Neural-network predictions:

Y6Ru5Zn in Cmmm, orthorhombic by ML-r2SCAN => reflectance (633 nm) 54.4 %
La2ZrCuPt12 in P4/mmm by ML-r2SCAN => reflectance (633 nm) 55.4 %
Sc3ZrPt4 in R-3m, rhombohedral by ML-r2SCAN => reflectance (633 nm) 64.0 %
Y8SbP3Se4 in R-3m, rhombohedral by ML-r2SCAN+rVV10 => reflectance (633 nm) 14.9 %